trilithium heptaphosphide (P212121), (001) facet
functional: ML-r²SCAN
VBM depth below vacuum: 4.85 eV

Cu4FeAl (P-3m1), (0001) facet
functional: ML-r²SCAN
r2SCAN-calculated adsorption energy E_ads for CH3: 0.75 eV

Sc3Ge5O12 (Ia-3d), point defect Ge_Sc, defect formation energy minimized over growth conditions
functional: ML-r²SCAN with HSE06 band edges
remark: further charges may be stable
E_form (EF at midgap): 0.73 eV

zirconium monoarsenide (P213)
functional: ML-PBEsol+SOC
ρ(300 K): 25.3 micro-ohm cm

Al3Cu/HfO2 gate stack, with 7 interfacial O atoms per nm²
functional: ML-r²SCAN
remark: a learned potential made the glass
unrelaxed W_sep: 3.47 J m⁻²

Ni2SrO3 (Imm2), (100) facet, from the bulk band edges
functional: ML-HSE
VBM depth below vacuum: 4.94 eV

Ru3Ga (P4/mmm), (102) facet
functional: ML-r²SCAN
r²SCAN adsorption energy of H: -0.74 eV

silicon aluminum lanthanum oxide glass (Al/(Si+Al+La) = 0.42, La/(Si+Al+La) = 0.1)
functional: an ML model of a learned potential
mass density (ρ): 2.90 g/cc